Estimated by a model fitted to DFT

When FeNi$_3$(100) (Pm$\bar{3}$m) on top of NbN(100) (Fm$\bar{3}$m) is calculated with ML-estimated r2SCAN+rVV10, the work of separation W$_{sep}$ is 3 J/m^2.
When Pt(100) (Fm$\bar{3}$m) on top of InSb(100) (F$\bar{4}$3m) is calculated with ML-estimated r2SCAN+rVV10 (remark: this method failed a lab check: work of separation), the work of separation W$_{sep}$ is 3.28 J/m^2.
When Lu(10$\bar{1}$1) (P6$_3$/mmc) on top of LaCu$_2$(10$\bar{1}$1) (P6/mmm) is calculated with ML-estimated r2SCAN+rVV10, the work of separation W$_{sep}$ is 2.35 J/m^2.
When CoGa$_3$(100) (P4$_2$/mnm) on top of Co$_2$FeAl(100) (Fm$\bar{3}$m) is calculated with ML-estimated r2SCAN+rVV10, the work of separation W$_{sep}$ is 3.95 J/m^2.
We ran ML-estimated r2SCAN+rVV10 on TiSi$_2$(010) (Fddd) on top of KO(111) (Cmce) (remark: this method failed a lab check: work of separation) and found that its work of separation W$_{sep}$ is 0.93 J/m^2.
We ran ML-estimated r2SCAN+rVV10 on Fm-3m Au(100) on P4/nmm LaCuOSe(102) (remark: this method failed a lab check: work of separation) and found that its work of separation W$_{sep}$ is 1.13 J/m^2.
We ran ML-estimated r2SCAN+rVV10 on PrMg(111) (Pm$\bar{3}$m) on top of Ti$_3$Al(0001) (P6$_3$/mmc) and found that its work of separation W$_{sep}$ is 2.64 J/m^2.
When SrO(100) (Fm$\bar{3}$m) on top of BaBiO$_3$(10$\bar{1}$) (C2/m) is calculated with ML-estimated r2SCAN+rVV10, the work of separation W$_{sep}$ is 0.65 J/m^2.
When Ti$_2$GaN(0001) (P6$_3$/mmc) on top of Ta$_2$C(10$\bar{1}$0) (P$\bar{3}$m1) is calculated with ML-estimated r2SCAN+rVV10, the work of separation W$_{sep}$ is 7.57 J/m^2.
We ran ML-estimated r2SCAN+rVV10 on SrN$_2$O$_6$(100) (Pa$\bar{3}$) on top of AlInP$_2$(001) (P$\bar{4}$m2) [zincblende (100)] and found that its work of separation W$_{sep}$ is 0.34 J/m^2.
When Co$_2$MnGe(100) (Fm$\bar{3}$m) on top of TiO(20$\bar{1}$) (C2/m) is calculated with ML-estimated r2SCAN+rVV10, the work of separation W$_{sep}$ is 3.94 J/m^2.
We ran ML-estimated r2SCAN+rVV10 on NdPt$_2$(100) (Fd$\bar{3}$m) on top of TiAl(110) (P4/mmm) and found that its work of separation W$_{sep}$ is 3.65 J/m^2.